Q: What does ML-r2SCAN+U give for the (110) OsUCsO6 surface in Imma, No. 74 (from the bulk band edges)?
A: The ionization energy is 5.2 eV.

Q: What does ML-DFT-r2SCAN give for the (010) surface of Sr2In2O5 in Ima2 (from the bulk band edges)?
A: The ionization energy is 5.7 eV.

Q: What does ML-r2SCAN+U give for the (100) surface of GdVO4 in I41md (from the bulk band edges)?
A: The ionization energy is 7.2 eV.

Q: What does ML-r2SCAN+rVV10 give for the (111) CdCa3Te4 surface in P4/mmm, No. 123 (from the bulk band edges)?
A: The ionization energy is 4.7 eV.

Q: What does ML-DFT-HSE06 give for the (001) Co2O3 surface in Pbcn, No. 60 (from the bulk band edges)?
A: The ionization energy is 7.9 eV.

Q: What does ML-DFT-HSE06 give for the (110) Mg7Lu2Te6Se4 surface in C2/c, No. 15 (from the bulk band edges)?
A: The ionization energy is 5.6 eV.

Task: estimate the ML-r2SCAN+rVV10 result for the (10-2) surface of Zn2Sn2SbP3 in C2 (from the bulk band edges).
Answer: ionization energy 5.0 eV

Q: What does ML-DFT-r2SCAN give for the (110) TmHO surface in F-43m, No. 216 (from the bulk band edges) (remark: 4f levels left out)?
A: The ionization energy is 5.2 eV.

Task: estimate the ML-DFT-HSE06 result for the (10-12) surface of SrCaCuF6 in P-31c (from the bulk band edges).
Answer: ionization energy 8.3 eV

Task: estimate the ML-r2SCAN+U result for the (100) WMnO4 surface in Cmm2, No. 35 (from the bulk band edges).
Answer: ionization energy 6.2 eV

Task: estimate the ML-r2SCAN+U result for the (210) surface of NiGeO3 in Pbca (from the bulk band edges).
Answer: ionization energy 7.5 eV

Task: estimate the ML-DFT-HSE06 result for the (11-1) surface of NaCo2F5 in P1 (from the bulk band edges).
Answer: ionization energy 7.1 eV

Q: What does ML-r2SCAN+rVV10 give for the (110) Ag2YGdSe4 surface in Cmm2, No. 35 (from the bulk band edges)?
A: The ionization energy is 5.2 eV.

Task: estimate the ML-DFT-r2SCAN result for the (010) surface of GaPO4 in Cmmm (from the bulk band edges).
Answer: ionization energy 8.0 eV

Q: What does ML-DFT-HSE06 give for the (112) Cu2BaSi2O7 surface in Cmcm, No. 63 (from the bulk band edges)?
A: The ionization energy is 7.5 eV.

Q: What does ML-r2SCAN+rVV10 give for the (310) surface of La2Pd2S5 in I4/m (from the bulk band edges)?
A: The ionization energy is 5.4 eV.

Q: What does ML-DFT-r2SCAN give for the (12-31) AlSH surface in P6/m, No. 175 (from the bulk band edges)?
A: The ionization energy is 6.9 eV.

Q: What does ML-DFT-HSE06 give for the (11-1) surface of C2H8BiGeNS4 in P21 (from the bulk band edges)?
A: The ionization energy is 6.0 eV.

Task: estimate the ML-DFT-HSE06 result for the (100) BiLa5SrSe7 surface in P1, No. 1 (from the bulk band edges).
Answer: ionization energy 4.4 eV

Task: estimate the ML-r2SCAN+rVV10 result for the (001) Au2ZnTe2 surface in I4_1/amd, No. 141 (from the bulk band edges).
Answer: ionization energy 5.2 eV

Task: estimate the ML-DFT-HSE06 result for the (11-20) MgY6Si2S14 surface in P3, No. 143 (from the bulk band edges).
Answer: ionization energy 5.4 eV

Q: What does ML-DFT-HSE06 give for the (110) surface of AgCl in Fm-3m (from the bulk band edges)?
A: The ionization energy is 6.9 eV.

Q: What does ML-r2SCAN+rVV10 give for the (010) Al4GaSb5 surface in Imm2, No. 44 (from the bulk band edges)?
A: The ionization energy is 5.0 eV.

Task: estimate the ML-DFT-HSE06 result for the (100) MnLa2BaS5 surface in I4/mcm, No. 140 (from the bulk band edges).
Answer: ionization energy 5.9 eV